the thallium mercury chloride Tl$_2$HgCl$_8$ (space group C2/m) was studied in ML-r2SCAN+rVV10, where its electron effective mass m* equals 0.5 m_0.
Within ML-r2SCAN meta-GGA, Ti$_6$TaPd$_9$ intermetallic (space group P$\bar{3}$1m) is found to have an estimated energy band gap of 0.0 eV.
Pd$_6$ThIr$_6$ intermetallic (space group I4mm) was studied in ML-r2SCAN meta-GGA, where its estimated energy band gap equals 0.0 eV.
Within ML-r2SCAN+rVV10, bilayer TiNbSe3 (remark: this method failed a lab check) is found to have a work of separation of 0.36 J/m2.
a crystalline HfTa/a-HfSiO$_4$ stack was studied in ML-r2SCAN meta-GGA (remark: a learned potential made the glass; this method failed a lab check), where its effective work function of the metal on the dielectric equals 4.0 eV.
Within ML-DFT (PBEsol), the cadmium palladium nitride Cd$_3$PdN (space group Pm$\bar{3}$m) is found to have a ρ(300 K) of 21 μΩ-cm.
A (001)-oriented surface of calcium cobalt iridium silicide CaCoIrSi$_2$ (space group I$\bar{4}$m2) was studied in ML-RPBE, where its E$_{ads}$(H) from RPBE equals -0.2 eV.
Within ML-r2SCAN meta-GGA, a (201)-oriented surface of lutetium yttrium indium oxide Lu$_7$Y$_8$InO$_{32}$ (space group C2) is found to have an E$_{surf}$ of 1.1 J/m2.